# Properties predicted by machine learning for materials that may not exist

Calculations on Na8AcLaY3Sc3S16 in R-3m with ML-r²SCAN yield an electron effective mass of 0.9 m0.

Calculations on AlNi2Tm2 in Immm, No. 71 with ML-r²SCAN yield a shear elastic modulus of 42 GPa.

Calculations on Ta2ZrC2 in Immm, No. 71 with ML-r²SCAN yield a shear elastic modulus of 145 GPa.

With an ML model of a dielectric-dependent hybrid+SOC, we obtain for the PbSnO3/KNbO3 heterojunction on a (001) Ba0.5Sr0.5ZrO3 substrate (remark: this method failed a lab check) a VBO (PbSnO3 relative to KNbO3) of 0.1 eV.

Calculations on TlLaS3 in Pbca, No. 61 with ML-r2SCAN+rVV10 yield an electron effective mass of 0.7 m0.

With ML-r²SCAN, we obtain for Bi3Sr/Al2O3, with 2 interfacial O atoms per nm² (remark: a learned potential made the glass; this method failed a lab check) a Φ_m,eff of 4.0 eV.

Calculations on Y(0001) on Pd2Si(10−11) (Fe2P structure) with ML-r2SCAN+rVV10 (remark: this method failed a lab check) yield a work of interfacial separation per unit area of 3.3 J/m2.

Calculations on a-Ge–Si–Te (5 at.% Ge, 17 at.% Si and 78 at.% Te) with ML-r2SCAN with HSE06's shift (remark: a learned potential made the glass; this method failed a lab check) yield a predicted optical gap E_opt from Tauc extrapolation of 0.8 eV.